crystal; functional; remark; predicted electronic band gap taking tail states into account [eV]
melt-quenched amorphous La–Sc–Sr–Si–O (17 at.% La, 11 at.% Sc, 7.7 at.% Sr, 4.9 at.% Si and 59.4 at.% O); ML-r2SCAN meta-GGA; a learned potential made the glass; 3.95